A fitted model's guesses for real and hypothetical materials.

Formula  Space group  Theory  C$_{11}$ [GPa]
V$_{4}$Zn$_{3}$Te$_{9}$Se$_{16}$  P-43m  ML-DFT (r2SCAN)  46
PbIn$_{2}$S$_{4}$  I-42m  ML-r2SCAN+rVV10  55
Sr$_{2}$RhCd  P2$_{1}$/m  ML-DFT (r2SCAN)  58
DyScFeS$_{4}$  P1  ML-DFT (r2SCAN)  122
MnScCr$_{2}$S$_{6}$  R3  ML-DFT (r2SCAN)  145
La$_{2}$Ga$_{2}$Ge  C2/m  ML-DFT (r2SCAN)  115
NaF  Fm-3m  ML-DFT (r2SCAN)  107
Y$_{2}$RhPt$_{3}$As$_{4}$  P-4m2  ML-DFT (r2SCAN)  164
Sc$_{3}$Ru$_{2}$V$_{4}$  C2/m  ML-DFT (r2SCAN)  179
PdPtSn2  P21/m  ML-DFT (r2SCAN)  172
Tb$_{2}$Pd$_{3}$ZnSi$_{4}$  P-4m2  ML-DFT (r2SCAN)  199
Al3ZnIn3Au  P4/mmm  ML-DFT (r2SCAN)  92
Sc$_{4}$NbP$_{5}$  P6$_{3}$/mmc  ML-r2SCAN+rVV10  203
Ca$_{2}$Cu$_{2}$Ga  C2/c  ML-DFT (r2SCAN)  88
Mg$_{3}$Si$_{7}$  C2/m  ML-DFT (r2SCAN)  126
HfGa3C3N  R3m  ML-DFT (r2SCAN)  374
ZnP$_{2}$Se$_{6}$  P-1  ML-DFT (r2SCAN)  40
Ta$_{4}$Ti$_{9}$Co$_{3}$AgRu$_{12}$  P4/mmm  ML-DFT (r2SCAN)  411
CaLa$_{2}$NiSn$_{3}$Ge$_{2}$  Amm2  ML-DFT (r2SCAN)  92
Sc6BiP2Se3  C2/m  ML-r2SCAN+rVV10  160
ZrMoAl  Amm2  ML-DFT (r2SCAN)  242
ZrRu3Ga2  P-3m1  ML-DFT (r2SCAN)  348
HfCoGe$_{2}$  Pbam  ML-DFT (r2SCAN)  265
Zr$_{5}$Ga$_{3}$  P6$_{3}$/mcm  ML-DFT (r2SCAN)  220